These calculated values have been blurred a little, so none is exact

| crystal | space group | case | method | remark | result |
|---|---|---|---|---|---|
| alpha-GaN | - | (Ga(i)–Sc(Ga)) defect complex | approximate HSE06 | Sc_Ga–Ga_i(+3) has rearranged away from the named sites | E_b for E_F at midgap (positive if bound) 1.45 eV |
| monoclinic HfO2 | - | (N(i)–Ta(Hf)) defect complex | approximate HSE06 | Ta_Hf–N_i can rearrange into a lower defect | transition level (3-/4-) above E_v 5.59 eV |
| corundum Al2O3 | - | interstitial tantalum (Ta(i)) diffusion, 5+ charge state | approximate r2SCAN | 1 of the search's elastic bands or relaxations gave no result, which could hide a lower path; In r2SCAN a form with the displaced host atom further from the guest, or the host further rearranged, lies up to 0.3 eV below the lowest compact form | E_m along [0 0 1] 4.97 eV |
| InGaZnO4 | P2/m | Al on Ga's site next to a vacancy of Ga, an ordered alloy | approximate HSE06 | the host may rearrange around Al_Ga–v_Ga(0); Al_Ga–v_Ga can rearrange into a lower defect; the host may rearrange around v_Ga(0); v_Ga can rearrange into a lower defect | E_b for neutral defects (positive if bound) -0.59 eV |
| cubic GaAs | - | (Si(As)–Be(Ga)) defect complex | approximate HSE06 | - | E_b for neutral defects (positive if bound) -0.31 eV |
| 4H-SiC | P63mc, #186 | (C(i)–P(Si)) defect complex | approximate HSE06 | - | E_b for (P(Si)-C(i))^3+ formed from P(Si)^+ + C(i)^2+ (positive if bound) -1.3 eV |
| low quartz (SiO2) | - | (Sn(Si)–C(O)) defect complex | approximate HSE06 | - | E_b for E_F at midgap (positive if bound) 0.43 eV |